Calculated results with some random noise added

ferroelectric orthorhombic hafnium(IV) oxide, N substituting for O paired with Al substituting for Hf; approximate hybrid DFT (HSE06); association energy (energy released on pairing) for Al(Hf)^{×} + N(O)^{•••} → (Al(Hf)–N(O))^{•••} 3.23 eV
hafnium zirconate (space group Pc), N substituting for O paired with La substituting for Zr, atomically ordered alloy; approximate hybrid DFT (HSE06) (remark: La_Zr–N_O(+4) has rearranged away from the named sites; La_Zr–N_O(+4) may not be converged; the host may rearrange around N_O(+5); N_O(+5) may not be converged); association energy (energy released on pairing) for La(Zr)′ + N(O)^{•••••} → (La(Zr)–N(O))^{••••} 1.42 eV
4H-carborundum, vanadium substituting for Si paired with P substituting for Si; approximate hybrid DFT (HSE06); association energy (energy released on pairing) for n-type limit, E_F = E_c 0.52 eV